Estimates from a network trained on simulations for real and hypothetical materials (not calculations)

ML-r²SCAN+rVV10 predicts that Pb2(BF4)F3 (space group No. 2) has an average electron effective mass of 1.17 m_e.

ML-r²SCAN gives Na2CeMnSe4 (space group No. 10) an average electron effective mass of 22.2 m_e.

ML-r²SCAN+rVV10 gives C8H12ClNO6 (space group No. 2) an average electron effective mass of 7.1 m_e.

ML-r²SCAN predicts that CdZn2BeO4 (space group No. 148) has an average electron effective mass of 0.29 m_e.

ML-HSE06 with spin-orbit coupling where it matters, over all directions gives AgIn5Te8 (space group No. 111) an average electron effective mass of 0.144 m_e.

ML-r²SCAN+rVV10 gives C20H16P4O16Pr2 (space group P-1) an average electron effective mass of 5.8 m_e.

ML-r²SCAN+U+rVV10 gives CsKZrUCl10 (space group P1) an average electron effective mass of 25.8 m_e.

ML-r²SCAN predicts that LiCuF3 (space group No. 15) has an average electron effective mass of 20.3 m_e.

ML-r²SCAN predicts that K4RuO5 (space group Ibam) has an average electron effective mass of 18.2 m_e.

ML-r²SCAN+U gives LuVF6 (space group No. 225) an average electron effective mass of 9.4 m_e.

ML-r²SCAN predicts that Pa2ZnAg2SnS8 (space group P2/c) has an average electron effective mass of 8.8 m_e.

ML-r²SCAN+rVV10 predicts that C7H9SeF4O4Te2 (space group No. 2) has an average electron effective mass of 3.5 m_e.